Surrogate-model predictions for real and hypothetical materials (not first-principles results)

When ZnIn2GeO6 (R3) is calculated with ML-r²SCAN shifted to the HSE06 gap, the Δn at 589 nm is 0.049.
When FeTeS3 (C2/m) is calculated with ML-r²SCAN+rVV10 shifted to the HSE06 gap, the Δn at 589 nm is 1.30.
We ran ML-r²SCAN shifted to the HSE06 gap + SOC on Cs2PbI3Cl (Immm) and found that its Δn at 589 nm is 0.52.
We ran ML-r²SCAN+rVV10 shifted to the HSE06 gap on Sb12H11ClCaO (P21) and found that its Δn at 589 nm is 0.57.
We ran ML-r²SCAN shifted to the HSE06 gap on PrGd7Ga8GeO26 (Cmm2) and found that its Δn at 589 nm is 0.0243.
We ran ML-r²SCAN shifted to the HSE06 gap on Mg2BaS3 (Fdd2) and found that its Δn at 589 nm is 0.0202.
We ran ML-r²SCAN+U shifted to the HSE06 gap on CuAu3(PO4)4 (Pm) and found that its Δn at 589 nm is 1.14.
We ran ML-r²SCAN+rVV10 shifted to the HSE06 gap on Cs2FeCuP5 (P2/c) and found that its Δn at 589 nm is 1.08.
When Mn2O2(PO4) (C2/m) is calculated with ML-r²SCAN+U shifted to the HSE06 gap, the Δn at 589 nm is 0.77.
We ran ML-r²SCAN+rVV10 shifted to the HSE06 gap on C14H18BrNO3 (P-1) and found that its Δn at 589 nm is 0.29.
When C3H4LiN7O (P2_1) is calculated with ML-r²SCAN+rVV10 shifted to the HSE06 gap, the Δn at 589 nm is 0.31.
We ran ML-r²SCAN+rVV10 shifted to the HSE06 gap on AuGaSe2 (P4_2/m) and found that its Δn at 589 nm is 0.079.
When Ba3YP3 (Pnma) is calculated with ML-r²SCAN+rVV10 shifted to the HSE06 gap, the Δn at 589 nm is 0.204.
When Co(AsF6)(BF4) (Pnma) is calculated with ML-r²SCAN shifted to the HSE06 gap, the Δn at 589 nm is 0.0103.
When NaPuH2Cl8 (P-1) is calculated with ML-r²SCAN+rVV10 shifted to the HSE06 gap, the Δn at 589 nm is 0.166.
We ran ML-r²SCAN shifted to the HSE06 gap on SHg(CO3)2 (P21/c) and found that its Δn at 589 nm is 0.29.